Calculated results with some random noise added

formula; case; functional; remark; transition level above valence band (+2/0) [eV]
monoclinic HfO2; Ba on Hf's site next to Y on Hf's site; approximate HSE06; "the host may rearrange around Ba_Hf–Y_Hf(+2); Ba_Hf–Y_Hf(0) has rearranged away from the named sites; the host may rearrange around Ba_Hf–Y_Hf(0)"; 0.22